A fitted model's guesses for possibly hypothetical materials (not calculations).

1. Li₂ZnSiSe₄ (I4̄), (211) surface plane: ML-r2SCAN+rVV10 E_surf 0.6 J/m^2
2. GdNb₄Zr intermetallic (P6/mmm), (101̄1) surface plane: ML-r²SCAN E_surf 1.9 J/m^2
3. Au₈ZnAl₂ intermetallic (C2/m), (001) surface plane: ML-r²SCAN E_surf 0.9 J/m^2
4. ScGeSe (P4/nmm), (102) surface plane: ML-r²SCAN E_surf 0.6 J/m^2
5. As2F7 (P21/m), (100) surface: ML-r2SCAN+rVV10 E_surf 0.2 J/m^2
6. ScRu₂B₂ (scandium ruthenium boride) (Fddd), (103) surface plane: ML-r²SCAN E_surf 2.2 J/m^2
7. NaCd₂FeS₄ (sodium cadmium iron sulfide) (I4̄2m), (102) surface plane: ML-r²SCAN E_surf 0.5 J/m^2
8. Ir3Ge (I4/mcm), (101) surface: ML-r²SCAN E_surf 2.2 J/m^2
9. Na3CrI6 (C2/m), (22-1) surface: ML-r²SCAN E_surf 0.1 J/m^2
10. Rb3Ga5As14 (P23), (111) surface: ML-r2SCAN+rVV10 E_surf 0.6 J/m^2
11. Na₆SbO₅Cl (F4̄3m), (331) surface plane: ML-r²SCAN E_surf 0.6 J/m^2
12. BaReO₂ (barium rhenium oxide) (R3̄m), (101̄4) surface plane: ML-r²SCAN E_surf 0.4 J/m^2